Values estimated by a neural network for materials that may not exist (not first-principles results).

## CaAl2S4 (I4/m)
ML-HSE06 results
electronic part of the relative permittivity (ε$_{el}$): 4.46

## TiMn2F8 (C2/m)
ML-HSE06 results
electronic part of the relative permittivity (ε$_{el}$): 2.49

## AsBa$_{3}$N$_{3}$TeZr$_{2}$ (C2/m, monoclinic)
ML-HSE06 results
electronic part of the relative permittivity (ε$_{el}$): 7.50

## lanthanum oxysulfide (La$_{2}$O$_{2}$S) (P$\bar{3}$m1, trigonal)
ML-HSE06 results
electronic part of the relative permittivity (ε$_{el}$): 4.56

## silver indium tin selenide AgInSnSe$_{4}$ (I$\bar{4}$, tetragonal)
ML-r²SCAN and r²SCAN+rVV10 results
electronic part of the relative permittivity (ε$_{el}$): 7.62

## As$_{10}$B$_{8}$GaIn (I$\bar{4}$m2, tetragonal)
ML-HSE06 results
electronic part of the relative permittivity (ε$_{el}$): 10.1

## KHoCdTe3 (Cmcm)
ML-r²SCAN and r²SCAN+rVV10 results
electronic part of the relative permittivity (ε$_{el}$): 6.45

## lanthanum aluminum gold oxide LaAlAu$_{6}$O$_{12}$ (C2/c, monoclinic)
ML-r²SCAN+U and HSE06 results
electronic part of the relative permittivity (ε$_{el}$): 5.48

## strontium niobium vanadium oxide SrNbVO$_{6}$ (P3, trigonal)
ML-r2SCAN results
electronic part of the relative permittivity (ε$_{el}$): 4.38

## Ba4CaF10 (I4/m)
ML-HSE06 results
electronic part of the relative permittivity (ε$_{el}$): 2.20

## Mg6B3Sb4N3 (R3)
ML-r2SCAN results
electronic part of the relative permittivity (ε$_{el}$): 9.3

## F$_{9}$OV$_{2}$ (Cm, monoclinic)
ML-r²SCAN+U and HSE06 results
electronic part of the relative permittivity (ε$_{el}$): 2.50

## H$_{8}$KLi$_{3}$N$_{4}$ (I$\bar{4}$, tetragonal)
ML-r2SCAN results
electronic part of the relative permittivity (ε$_{el}$): 2.51

## sodium germanate (Na$_{2}$GeO$_{3}$) (Cmc2$_{1}$, orthorhombic)
ML-r2SCAN results
high-frequency dielectric constant ε$_{∞}$ (r2SCAN): 2.60

## Ba$_{3}$C$_{4}$CaO$_{12}$ (R32, rhombohedral)
ML-HSE06 results
electronic part of the relative permittivity (ε$_{el}$): 2.63

## CZGS (No. 121)
ML-HSE06 results
electronic part of the relative permittivity (ε$_{el}$): 6.69